Surrogate-model predictions for real and hypothetical materials (not calculations):

Li2VO2(AsO4) (P-1)
functional: ML-DFT (r2SCAN)
estimated band-gap energy: 3.23 eV

Au(100)–single-layer SnS2 interface
functional: ML-r²SCAN+rVV10 with HSE06 band edges
remark: this method failed a lab check
φBn: 0.18 eV

tetragonal Sc4Ag3Pt (P4/mmm, no. 123), (1 0 1) surface plane
functional: ML-DFT (r2SCAN)
γ_surf: 1.38 J/m2

Mn4Ir3Pt (I4/mmm), (114) surface
functional: ML-DFT (r2SCAN)
work function: 4.81 eV

monoclinic Ba3PbCl8 (Pm, no. 6)
functional: ML-DFT (r2SCAN)
static dielectric constant ε0: 12.1

orthorhombic BaAu2PbSe4 (Pban, no. 50)
functional: ML-hybrid DFT (HSE06)
estimated band-gap energy: 1.38 eV

hexagonal BaZr4O9 (P-6c2, no. 188), Ba hopping between interstitial positions, ion charge: 2, path: the easiest
functional: ML-HSE06 on a learned potential's paths
migration barrier: 2.54 eV

trigonal Na3Ge5TaO14 (P321, no. 150)
functional: ML-DFT (r2SCAN)
electronic part of the relative permittivity at the r²SCAN level: 3.11

orthorhombic Cs2ZrO3 (Cmce, no. 64), (0 1 0) surface plane
functional: ML-r²SCAN+rVV10
γ_surf: 0.27 J/m2

2L-P2S3
functional: ML-r²SCAN+rVV10
remark: this method failed a lab check
work of adhesion (Wad): 0.231 J/m2

interface of MgS1−xTex (x = 0.125) with Sn, pseudomorphic on Zn0.75Cd0.25Se(001)
functional: ML-HSE06 + spin-orbit coupling
remark: this method failed a lab check
valence band step from Sn to MgS0.875Te0.125: -2.02 eV

crystalline Hf3TaC4 on amorphous HfO2 with 4.5 O/nm² between them
functional: ML-DFT (r2SCAN)
remark: a learned potential made the glass; this method failed a lab check
eWF: 3.58 eV

cubic CaO (Fm-3m, no. 225), point defect H_i
functional: ML-hybrid DFT (HSE06)
remark: further charges may be stable
E(+1/0) - E_VBM: 3.82 eV

USnBi2O7 (P21), (10-1) surface
functional: ML-DFT (r2SCAN)
meta-GGA (r2SCAN) adsorption energy for *C: 4.33 eV

Nb3V2Ge3C (P63/mcm), (10-10) surface
functional: ML-DFT (r2SCAN)
γ_surf: 2.04 J/m2

MgCN2 (R-3m), interstitial N
functional: ML-DD-RSH-CAM
remark: further charges may be stable
E(+1/0) - E_VBM: 1.19 eV

Fm-3m Ca(110) on Aea2 Si2CN4(100)
functional: ML-r²SCAN+rVV10 with HSE06 band edges
remark: this method failed a lab check
φBn: 2.01 eV

Co-B-Zr-Ti glass (16 at.% B, 12 at.% Zr and 5 at.% Ti, balance Co)
functional: ML-DFT (r2SCAN)
remark: a learned potential made the glass
formation energy: -0.09 eV atom⁻¹

tetragonal Cs2NbOF5 (I4mm, no. 107)
functional: ML-DFT (r2SCAN)
high-frequency dielectric constant ε∞: 2.24

β-AlGaO3/β-Al0.75In0.25GaO3 on β-Al1.25Ga0.75O3(001)
functional: an ML model of a dielectric-dependent hybrid + spin-orbit coupling
remark: this method failed a lab check
valence band step from β-Al0.75In0.25GaO3 to β-AlGaO3: -0.15 eV

K2TlVTe4 (I-42m), temperature: 300
functional: ML-DFT (r2SCAN)
κL (avg., isotopically pure, 300 K, r2SCAN-BTE): 0.298 W/m-K

PdGa in contact with 6H-SiC(000-1)
functional: ML-r²SCAN with HSE06 band edges
remark: this method failed a lab check
φBn: 1.60 eV

Pt2Cu3 (R-3m)
functional: ML-DFT (r2SCAN)
remark: without LO-TO splitting
highest-frequency Γ mode without LO–TO splitting: 240 cm-1

amorphous Se28O72
functional: ML-r²SCAN+rVV10
remark: a learned potential made the glass
density ρ: 4.19 g/cm³